{"compound": "ScB2 in contact with SiGe(110)", "method": "ML-r2SCAN with HSE06 band edges", "remark": "this method failed a lab check", "electron barrier [eV]": 0.6}
{"compound": "Co2Si in contact with diamond(111)", "method": "ML-r2SCAN with HSE06 band edges", "remark": "this method failed a lab check", "electron barrier [eV]": 4.3}
{"compound": "Er5Si3 in contact with Si(100), with interfacial H", "method": "ML-r2SCAN with HSE06 band edges", "remark": "this method failed a lab check; 4f levels left out", "electron barrier [eV]": 0.2}
{"compound": "PtTe2 in contact with AlGaAs2(001)", "method": "ML-r2SCAN with HSE06 band edges", "remark": "this method failed a lab check", "electron barrier [eV]": 1.1}
{"compound": "V3Pd in contact with α-Ga2O3(11-20)", "method": "ML-r2SCAN with HSE06 band edges", "remark": "this method failed a lab check", "electron barrier [eV]": 0.3}
{"compound": "NiBi2 in contact with Ge(111)", "method": "ML-r2SCAN with HSE06 band edges", "remark": "this method failed a lab check", "electron barrier [eV]": 0.6}
{"compound": "TaPt2 in contact with InGaP2(001)", "method": "ML-r2SCAN with HSE06 band edges", "remark": "this method failed a lab check", "electron barrier [eV]": 0.8}
{"compound": "CoSn2 on InAlAs2(001)", "method": "ML-r2SCAN with HSE06 band edges", "remark": "this method failed a lab check", "electron barrier [eV]": 0.6}
{"compound": "CuTe in contact with Ge(110)", "method": "ML-r2SCAN with HSE06 band edges", "remark": "this method failed a lab check", "electron barrier [eV]": 0.5}
{"compound": "PtBi in contact with GaAs(100)", "method": "ML-r2SCAN with HSE06 band edges", "remark": "this method failed a lab check", "electron barrier [eV]": 0.8}
{"compound": "PdGa5 in contact with β-Ga2O3(100)", "method": "ML-r2SCAN with HSE06 band edges", "remark": "this method failed a lab check", "electron barrier [eV]": 0.4}
{"compound": "NbIr on InAlP2(001)", "method": "ML-r2SCAN with HSE06 band edges", "remark": "this method failed a lab check", "electron barrier [eV]": 1.0}
{"compound": "MoAl5 in contact with Ge(110)", "method": "ML-r2SCAN with HSE06 band edges", "remark": "this method failed a lab check", "electron barrier [eV]": 0.5}
{"compound": "InBi in contact with 4H-SiC(000-1)", "method": "ML-r2SCAN with HSE06 band edges", "remark": "this method failed a lab check", "electron barrier [eV]": 2.6}
{"compound": "Ag3In on 3C-SiC(110)", "method": "ML-r2SCAN with HSE06 band edges", "remark": "this method failed a lab check", "electron barrier [eV]": 0.7}
{"compound": "Au3In in contact with GaP(110)", "method": "ML-r2SCAN with HSE06 band edges", "remark": "this method failed a lab check", "electron barrier [eV]": 1.5}
{"compound": "GdB2 in contact with Ga2AsP(001)", "method": "ML-r2SCAN with HSE06 band edges", "remark": "this method failed a lab check; 4f levels left out", "electron barrier [eV]": 0.8}
{"compound": "YIn3 in contact with H-terminated diamond(110)", "method": "ML-r2SCAN with HSE06 band edges", "remark": "this method failed a lab check", "electron barrier [eV]": 4.8}
{"compound": "Cr3Ga on Ge(111)", "method": "ML-r2SCAN with HSE06 band edges", "remark": "this method failed a lab check", "electron barrier [eV]": 0.6}
{"compound": "V3B2 on α-Ga2O3(0001)", "method": "ML-r2SCAN with HSE06 band edges", "remark": "this method failed a lab check", "electron barrier [eV]": 0.1}
{"compound": "Zr in contact with AlGaN2(10-10)", "method": "ML-r2SCAN with HSE06 band edges", "remark": "this method failed a lab check", "electron barrier [eV]": 1.5}
{"compound": "YGa2 in contact with diamond(110)", "method": "ML-r2SCAN with HSE06 band edges", "remark": "this method failed a lab check", "electron barrier [eV]": 4.1}
{"compound": "Li in contact with 6H-SiC(0001)", "method": "ML-r2SCAN with HSE06 band edges", "remark": "this method failed a lab check", "electron barrier [eV]": 0.9}
{"compound": "La3In in contact with InAlAs2(110)", "method": "ML-r2SCAN with HSE06 band edges", "remark": "this method failed a lab check", "electron barrier [eV]": 0.3}
{"compound": "Cu2As in contact with GaP(100)", "method": "ML-r2SCAN with HSE06 band edges", "remark": "this method failed a lab check", "electron barrier [eV]": 1.3}
{"compound": "YB12 on AlP(001)", "method": "ML-r2SCAN with HSE06 band edges", "remark": "this method failed a lab check", "electron barrier [eV]": 0.5}
{"compound": "Pt2Ge in contact with 4H-SiC(000-1)", "method": "ML-r2SCAN with HSE06 band edges", "remark": "this method failed a lab check", "electron barrier [eV]": 1.0}
{"compound": "YPt3 in contact with 6H-SiC(000-1)", "method": "ML-r2SCAN with HSE06 band edges", "remark": "this method failed a lab check", "electron barrier [eV]": 1.0}
{"compound": "La3In in contact with α-Ga2O3(0001)", "method": "ML-r2SCAN with HSE06 band edges", "remark": "this method failed a lab check", "electron barrier [eV]": 0.0}
{"compound": "CuAl2 in contact with AlGaN2(0001)", "method": "ML-r2SCAN with HSE06 band edges", "remark": "this method failed a lab check", "electron barrier [eV]": 1.0}
{"compound": "Pt5Ga3 on CdS(000-1)", "method": "ML-r2SCAN with HSE06 band edges", "remark": "this method failed a lab check", "electron barrier [eV]": 0.4}
{"compound": "Hf2Ga3 in contact with InGaP2(001)", "method": "ML-r2SCAN with HSE06 band edges", "remark": "this method failed a lab check", "electron barrier [eV]": 0.8}